Surrogate-model predictions

According to ML-estimated r2SCAN+rVV10, a trigonal TiTe2(0001)/cubic TmMg(100) junction has a separation work of 1.95 J/m2.

According to ML-estimated r2SCAN+rVV10, a cubic NdZn(100)/cubic HfW2(110) junction has a separation work of 3.61 J/m2.